Estimates, from a fitted model

# ML-estimated shear modulus [gigapascals]; ML-estimated enthalpy of formation [eV per atom]; ML-estimated fusion temperature [K]; ML-estimated coefficient of thermal conductivity [W/(m K)]; ML-estimated highest phonon frequency [wavenumbers]
Y3Ti2 = 24 -0.07 1388 3.9 193
Ga3Cu2F13 = 33 -2.6 992 3.3 683
ErSiSnHg = 32 -0.43 1116 20 283
GaMoS = 64 -0.62 1569 6.6 412
AgBiF4 = 20 -2.0 818 0.60 408
Sb2Se2.3S0.7 = 15 -0.26 827 0.9 274
Sr3Nb2O8 = 38 -3.2 2003 2.0 878
MgY2Ge2 = 58 -0.9 1923 13 268
B4O = 180 -0.9 2172 70 1213
V6Hg2Nb3 = 66 0.02 1607 17 317
Nd2ZnAl2O7 = 90 -3.4 1857 3.1 761
Ba2YZn3O7 = 50 -2.6 1864 2.0 647
Ti0.1Hf0.9N0.935 = 170 -1.9 3361 40 558
Ni0.02Mg1.98Sn = 31 -0.25 1020 5.3 224
LiMgF3 = 52 -3.6 1185 6.8 541
SiRh2S = 68 -0.69 1445 11 457
Ga2NiTm = 56 -0.69 1424 22 265
Rb2Ce2CdSe5 = 15 -1.8 1436 1.1 200
Dy2Al2CdSe7 = 23 -1.5 1343 0.79 372
Y2Zr2O7 = 90 -3.8 2538 2.2 781
Fd-3m Zn0.74Co0.018Fe0.162Mg0.08B1.99O4 = 100 -2.5 1495 7.9 1226
Sm6Co6Si3In2S24 = 30 -1.3 1401 1.1 512
SrCo3Ir3 = 78 -0.05 1651 15 260
Ni0.08B3.92C = 180 -0.10 2444 67 1513
Al0.995V0.005HO2 = 120 -2.6 1423 11 2037
Zr2Al17 = 51 -0.25 1256 34 351
Na2GaBS4 = 14 -1.0 962 1.6 827
P2S3 = 11 -0.25 576 2.9 557
CrAu2 = 42 -0.08 1527 31 185
MoC = 240 -0.19 2913 130 591
K2TeCF5 = 6.5 -2.2 508 1.0 1221
Cd0.58Mg0.42CO3 = 46 -1.9 1286 3.9 1424